# Properties predicted by machine learning

crystalline Hf3PtC4 on amorphous Al2O3; ML-r²SCAN (remark: a learned potential made the glass; this method failed a lab check); WF_eff 4.32 eV
crystalline TaYC2 on an amorphous Al2O3 substrate, with 7 O/nm² at the interface; ML-r²SCAN (remark: a learned potential made the glass; this method failed a lab check); WF_eff 3.96 eV
Y3Ru on an amorphous ZrO2 substrate; ML-r²SCAN (remark: a learned potential made the glass; this method failed a lab check); WF_eff 3.56 eV
crystalline Nb3ZrC4 on amorphous Al2O3; ML-r²SCAN (remark: a learned potential made the glass; this method failed a lab check); WF_eff 3.99 eV
Tl3Ru on an amorphous SiO2 substrate; ML-r²SCAN (remark: a learned potential made the glass; this method failed a lab check); WF_eff 3.74 eV
crystalline Ti3WN4 on an amorphous Al2O3 substrate; ML-r²SCAN (remark: a learned potential made the glass; this method failed a lab check); WF_eff 3.42 eV
largely disordered Sr3Sb on amorphous HfO2 with 7 O/nm² between them; ML-r²SCAN (remark: a learned potential made the glass; this method failed a lab check); WF_eff 3.43 eV
PbHf on amorphous Al2O3; ML-r²SCAN (remark: a learned potential made the glass; this method failed a lab check); WF_eff 4.06 eV
crystalline Ru3Ta on an amorphous ZrO2 substrate; ML-r²SCAN (remark: a learned potential made the glass; this method failed a lab check); WF_eff 4.16 eV
Mo3Sb on an amorphous Al2O3 substrate, with 2 O/nm² at the interface; ML-r²SCAN (remark: a learned potential made the glass; this method failed a lab check); WF_eff 4.44 eV
largely disordered Zr3Pt on an amorphous ZrO2 substrate; ML-r²SCAN (remark: a learned potential made the glass; this method failed a lab check); WF_eff 3.62 eV
ZnPd on an amorphous Al2O3 substrate; ML-r²SCAN (remark: a learned potential made the glass; this method failed a lab check); WF_eff 4.25 eV
Sb3Mo on an amorphous ZrO2 substrate; ML-r²SCAN (remark: a learned potential made the glass; this method failed a lab check); WF_eff 4.63 eV
Cd3Zr on an amorphous ZrO2 substrate; ML-r²SCAN (remark: a learned potential made the glass; this method failed a lab check); WF_eff 3.74 eV
Cu3Mo on amorphous HfO2 with 4.5 O/nm² between them; ML-r²SCAN (remark: a learned potential made the glass; this method failed a lab check); WF_eff 4.80 eV
MoTi on an amorphous Al2O3 substrate; ML-r²SCAN (remark: a learned potential made the glass; this method failed a lab check); WF_eff 3.83 eV
Hf3Ru on amorphous ZrO2 with 7 O/nm² between them; ML-r²SCAN (remark: a learned potential made the glass; this method failed a lab check); WF_eff 3.55 eV
PdSc on an amorphous Al2O3 substrate; ML-r²SCAN (remark: a learned potential made the glass; this method failed a lab check); WF_eff 3.60 eV
AuZn on amorphous HfO2; ML-r²SCAN (remark: a learned potential made the glass; this method failed a lab check); WF_eff 4.03 eV
crystalline Ti3HfN4 on an amorphous HfO2 substrate, with 2 O/nm² at the interface; ML-r²SCAN (remark: a learned potential made the glass; this method failed a lab check); WF_eff 4.15 eV
crystalline Ni3Ir on amorphous Al2O3; ML-r²SCAN (remark: a learned potential made the glass; this method failed a lab check); WF_eff 4.99 eV
IrNi on amorphous ZrO2; ML-r²SCAN (remark: a learned potential made the glass; this method failed a lab check); WF_eff 4.63 eV
Ba3Os on amorphous Al2O3; ML-r²SCAN (remark: a learned potential made the glass; this method failed a lab check); WF_eff 3.23 eV
largely disordered AuTl on an amorphous ZrO2 substrate, with 7 O/nm² at the interface; ML-r²SCAN (remark: a learned potential made the glass; this method failed a lab check); WF_eff 5.61 eV
V3Pb on an amorphous HfO2 substrate; ML-r²SCAN (remark: a learned potential made the glass; this method failed a lab check); WF_eff 3.99 eV
crystalline NbTaN2 on an amorphous HfO2 substrate; ML-r²SCAN (remark: a learned potential made the glass; this method failed a lab check); WF_eff 4.49 eV
crystalline WVC2 on an amorphous HfO2 substrate; ML-r²SCAN (remark: a learned potential made the glass; this method failed a lab check); WF_eff 4.38 eV
Bi3Ni on an amorphous ZrO2 substrate, with 4.5 O/nm² at the interface; ML-r²SCAN (remark: a learned potential made the glass; this method failed a lab check); WF_eff 4.80 eV
TcNi on an amorphous HfO2 substrate; ML-r²SCAN (remark: a learned potential made the glass; this method failed a lab check); WF_eff 4.27 eV
NbZr on an amorphous HfSiO4 substrate; ML-r²SCAN (remark: a learned potential made the glass; this method failed a lab check); WF_eff 3.97 eV
Au3Ti on an amorphous ZrO2 substrate; ML-r²SCAN (remark: a learned potential made the glass; this method failed a lab check); WF_eff 4.13 eV
Pt3Mo on amorphous SiO2; ML-r²SCAN (remark: a learned potential made the glass; this method failed a lab check); WF_eff 4.88 eV